Estimates, from a fitted model

For each compound: ML-estimated mean atomic volume [Å³]; ML-estimated tensile modulus [GPa]; ML-estimated bulk modulus B [GPa]
P21/m Fe2Co2Se2O11 | 12.3 90 74
NaLaZr3Ge3O14 | 13.6 130 127
LaSiO3F0.3Cl0.7 | 15.0 110 101
SmSi2B2 | 14.1 220 128
V3Pb2Se2 | 20 76 60
Rb2HClO | 24 21 18.2
Ca3Hf3Be2H2O12 | 10.8 180 128
Tl4PbS3 | 27 32 24.1
Cd4SnSe6 | 28 40 34.7
CuAgN3O3 | 13.1 31 29.5
NaTa2Cl11 | 27 16 11.2
TiRu2S8Cl14O2 | 25 16 11.3
LuSi2Ru | 16.4 190 150
R-3c Cs4CdBr6 | 40 16 12.1
Ni4MnGe3 | 12.6 140 149
Ag2P2Pd0.1Pb0.9O7 | 13.9 51 58